Values estimated by a neural network for possibly hypothetical materials (not simulated directly)

* Ga2 Ir1 Ni2 Pt1 Ru2 (P3m1): ML-r2SCAN total solar absorptance of an opaque surface 35 %
* Cr2BIr4Au8 (I4/m): ML-r2SCAN total solar absorptance of an opaque surface 36 %
* zirconium rhodium phosphide Zr3Rh4P4 (Immm): ML-r2SCAN total solar absorptance of an opaque surface 48 %
* dysprosium gallium antimonide DyGaSb (P4/nmm): ML-r2SCAN+rVV10 total solar absorptance of an opaque surface 48 %
* Rh2VSn intermetallic (I4/mmm): ML-r2SCAN total solar absorptance of an opaque surface 44 %
* mercury tungsten germanide HgW2Ge (Cmm2): ML-r2SCAN total solar absorptance of an opaque surface 45 %
* Nd2PdPb (P21/c): ML-r2SCAN total solar absorptance of an opaque surface 47 %
* Sc2Ru5SiP2 (P4/mbm): ML-r2SCAN total solar absorptance of an opaque surface 51 %
* Ti2CoGa intermetallic (P4/mmm): ML-r2SCAN total solar absorptance of an opaque surface 46 %
* Pd12CuAl3 intermetallic (P-6): ML-r2SCAN total solar absorptance of an opaque surface 34 %
* Si4BN3 (Pm-3m): ML-r2SCAN total solar absorptance of an opaque surface 52 %
* Sc5Ni4Co (P4/mmm): ML-r2SCAN total solar absorptance of an opaque surface 43 %
* CaAg2Pt2 intermetallic (I4/mmm): ML-r2SCAN total solar absorptance of an opaque surface 44 %
* Sc3Pt2Ga4 intermetallic (C2/m): ML-r2SCAN total solar absorptance of an opaque surface 45 %
* Hf2Ni2Al3 intermetallic (Cmcm): ML-r2SCAN total solar absorptance of an opaque surface 43 %
* La6Al9FeNi8 intermetallic (I4/mmm): ML-r2SCAN total solar absorptance of an opaque surface 42 %